Machine-learning estimates, not calculations

At the ML-estimated r²SCAN+rVV10 level, orthorhombic BaBr2(101) with an orthorhombic Nb2C(100) overlayer (remark: this method failed a lab check: work of separation) shows a work of separation per unit area of 1.15 J m⁻².
At the ML-estimated r²SCAN+rVV10 level, cubic Rb2O(110) with a monoclinic CuAl(001) overlayer (remark: this method failed a lab check: work of separation) shows a work of separation per unit area of 1.33 J m⁻².
According to ML-estimated r²SCAN+rVV10, orthorhombic CsS(011) with a cubic GaAs(110) overlayer has a work of separation per unit area of 0.35 J m⁻².
According to ML-estimated r²SCAN+rVV10, P-3m1 Cs2PtC2(10-10) on P63mc InN(10-10) has a work of separation per unit area of 0.63 J m⁻².
At the ML-estimated r²SCAN+rVV10 level, hexagonal Nd(0001) with a cubic LaMg(111) overlayer shows a work of separation per unit area of 1.65 J m⁻².
At the ML-estimated r²SCAN+rVV10 level, tetragonal MgF2(110) with a cubic Sc3InN(110) overlayer (remark: this method failed a lab check: work of separation) shows a work of separation per unit area of 1.11 J m⁻².
At the ML-estimated r²SCAN+rVV10 level, hexagonal MnSb(10-10) with an orthorhombic YGe3(010) overlayer shows a work of separation per unit area of 1.78 J m⁻².
At the ML-estimated r²SCAN+rVV10 level, hexagonal Mo2GaC(0001) with an orthorhombic Nb2B3(010) overlayer shows a work of separation per unit area of 4.94 J m⁻².
At the ML-estimated r²SCAN+rVV10 level, Pm-3n Nb3Te(111) on Fm-3m PbF2(111) (remark: this method failed a lab check: work of separation) shows a work of separation per unit area of 2.07 J m⁻².
According to ML-estimated r²SCAN+rVV10, orthorhombic InOF(011) with a hexagonal Ru(0001) overlayer (remark: this method failed a lab check: work of separation) has a work of separation per unit area of 1.38 J m⁻².
At the ML-estimated r²SCAN+rVV10 level, tetragonal ZrO2(101) with a scheelite-type HfGeO4(112) overlayer shows a work of separation per unit area of 3.19 J m⁻².
At the ML-estimated r²SCAN+rVV10 level, tetragonal Hf5Te4(110) with a cubic YIr2(100) overlayer shows a work of separation per unit area of 2.41 J m⁻².
According to ML-estimated r²SCAN+rVV10, K(110) on a Ti2N(110) (anti-rutile structure) substrate (remark: this method has passed no lab check, and failed one on pairs that react) has an interface separation energy of 1.01 J m⁻².
At the ML-estimated r²SCAN+rVV10 level, monoclinic TaAs2(20-1) with a CsCl-type LiTl(110) overlayer shows a work of separation per unit area of 1.51 J m⁻².
At the ML-estimated r²SCAN+rVV10 level, fcc Rh(111) with a cubic LaPb3(110) overlayer shows a work of separation per unit area of 2.86 J m⁻².
According to ML-estimated r²SCAN+rVV10, hexagonal MgTe(11-20) with a rhombohedral NaLuS2(10-14) overlayer has a work of separation per unit area of 0.41 J m⁻².